Estimated by a model fitted to DFT

We ran ML-estimated r2SCAN+rVV10 on Ti(0001) on AlN(11−20) (wurtzite structure) (remark: this method failed its lab check) and found that its work of interfacial separation per unit area is 2.95 J m-2.
We ran ML-estimated r2SCAN+rVV10 on RuO2(101) [P4_2/mnm] on top of Ca2GeO4(100) [Pnma] (remark: this method failed a lab check: work of separation) and found that its interface separation energy is 0.69 J m-2.
When AuZn(110) [Pm-3m] on top of CaCN2(01-12) [R-3m] is calculated with ML-estimated r2SCAN+rVV10 (remark: this method failed a lab check: work of separation), the interface separation energy is 0.69 J m-2.
When Pm-3m LaSn3(111) on P63/mmc Ta2AlC(0001) is calculated with ML-estimated r2SCAN+rVV10, the interface separation energy is 3.22 J m-2.
When Rh(111) on top of Bi2O3(−101) is calculated with ML-estimated r2SCAN+rVV10 (remark: this method failed a lab check: a work of adhesion's change between two substrates), the work of interfacial separation per unit area is 1.15 J m-2.
When Hf(0001) on top of VN(001) is calculated with ML-estimated r2SCAN+rVV10 (remark: this method has passed no lab check, and failed one on pairs that react), the work of interfacial separation per unit area is 3.77 J m-2.
When CuPd(110) on InTaO4(−111) (wolframite structure) is calculated with ML-estimated r2SCAN+rVV10 (remark: this method failed a lab check: a work of adhesion's change between two substrates), the work of interfacial separation per unit area is 1.25 J m-2.
When YGe(111) [Cmcm] on top of GeTe(11-20) [R3m] is calculated with ML-estimated r2SCAN+rVV10 (remark: this method failed a lab check: work of separation), the interface separation energy is 1.14 J m-2.
When Sm2O2S(0001) [P-3m1] on top of TlSbTe2(0001) [R-3m] is calculated with ML-estimated r2SCAN+rVV10, the interface separation energy is 0.24 J m-2.
We ran ML-estimated r2SCAN+rVV10 on P63/mmc Er(0001) on Cmcm InBr(010) (remark: this method failed a lab check: work of separation) and found that its interface separation energy is 1.76 J m-2.
We ran ML-estimated r2SCAN+rVV10 on GaAs(100) [F-43m] on top of GaP(110) [F-43m] and found that its interface separation energy is 1.49 J m-2.
When Pbcn BiVO4(010) on R-3 ZnSnF6(01-12) is calculated with ML-estimated r2SCAN+rVV10, the interface separation energy is 0.76 J m-2.
We ran ML-estimated r2SCAN+rVV10 on Hf2Te(100) [C2/m] on top of NbGa3(112) [I4/mmm] and found that its interface separation energy is 2.16 J m-2.
We ran ML-estimated r2SCAN+rVV10 on TiGe2(001) [Fddd] on top of Au(100) [Fm-3m] and found that its interface separation energy is 2.34 J m-2.
When Pmn21 Ag3PSe4(010) on P21/m Zn3Mo2O9(001) is calculated with ML-estimated r2SCAN+rVV10, the interface separation energy is 0.37 J m-2.
When ZnAs(100) [Pbca] on top of CuCl(100) [F-43m] is calculated with ML-estimated r2SCAN+rVV10, the interface separation energy is 1.27 J m-2.